Machine-learning estimates

With ML-evGW0, we obtain for Sr₃GeN₃ in R3̄, no. 148 a predicted band gap of 1.16 eV.